Surrogate-model predictions

SiC (P63mc), -2 state of As(C) diffusing via V(C), 4H / estimated r2SCAN / migration barrier 3.32 eV
orthorhombic YF3, interstitial Hf, q = +4 / ML-HSE06 / migration barrier 2.4 eV
fluorite CaF2, Hf interstitial, q = +4 / surrogate r2SCAN / diffusion barrier 2.89 eV
ZnS (F-43m), Li migration by the vacancy mechanism, zinc-blende, on Zn's site, paired with a vacancy of Zn, charge -3 / ML-estimated r2SCAN / activation energy for migration 1.18 eV
Al2O3, Br interstitial carrying total charge +3, corundum / estimated r2SCAN / migration barrier 2.67 eV
silicon, interstitial Cl atoms, q = -1 / estimated r2SCAN / rate-limiting migration barrier 1.21 eV
zircon, ZrSiO4, Ca_int, q = +2 / ML-r2SCAN / hopping barrier for long-range diffusion 0.25 eV
InP, Te_int carrying total charge +2, zinc-blende / estimated HSE06 / migration barrier 1.32 eV
GaN (P63mc), iron migration by the interstitial mechanism, wurtzite, charge 0 / ML-predicted r2SCAN / diffusion barrier 0.98 eV
Pt (Fm-3m), Sb_Pt bound to a nearest-neighbour Pt vacancy, fcc / ML-predicted r2SCAN / migration barrier 1.37 eV
Y3Al5O12 (Ia-3d), interstitial Cr atom in the +2 charge state, garnet / surrogate r2SCAN / migration enthalpy 0.83 eV
GaAs (F-43m), Re migration by the vacancy mechanism, zinc-blende, on Ga's site, paired with a vacancy of Ga, charge +1 / ML-estimated r2SCAN / rate-limiting migration barrier 2.31 eV
Y2O3, Mn(i) with charge +4, bixbyite / estimated HSE06 / migration energy 1.64 eV
GaSb, interstitial Se atoms, q = 0, zinc-blende / ML-r2SCAN / migration barrier 0.83 eV
YOF (R-3m), Pt interstitial carrying total charge +1, rhombohedral / ML-estimated HSE06 / migration barrier 1.62 eV
In2O3 (Ia-3), interstitial Pd diffusion, bixbyite, charge 0 / ML-predicted r2SCAN / migration enthalpy 0.87 eV
SrTiO3 (I4/mcm), P migration by the interstitial mechanism, tetragonal, charge +3 / ML-predicted r2SCAN / migration enthalpy 1.19 eV
WS2 (P63/mmc), Br migration by the interstitial mechanism, bulk 2H, charge +1 / ML-r2SCAN / migration barrier 0.66 eV
ZnSe (F-43m), +1 state of diffusing Pd interstitials, zinc-blende / surrogate r2SCAN / migration barrier 0.2 eV
BN (P63/mmc), diffusing Cr interstitials in charge state +2, hexagonal / ML-r2SCAN / migration barrier 0.46 eV
CoSi2 (Fm-3m), Sb migration by the vacancy mechanism, fluorite-type, on Co's site, paired with a vacancy of Co / estimated r2SCAN / energy barrier for diffusion (excluding formation) 2.88 eV
ZnO (P63mc), Br_int, q = +3, wurtzite / ML-HSE06 / kinetic barrier to long-range diffusion 1.06 eV
CdTe (F-43m), +4 state of Mo_i, zinc-blende / surrogate r2SCAN / migration barrier 1.18 eV
Ge (Fd-3m), vanadium migration by the interstitial mechanism, diamond-cubic, charge 0 / ML-predicted hybrid DFT (HSE06) / migration barrier 1 eV